Output of a DFT surrogate for possibly hypothetical materials (not first-principles results):

Calculations on the SnO2 (101)/Sb (0001) interface with ML-r2SCAN+rVV10 with HSE06 band edges yield an electron barrier of -0.22 eV.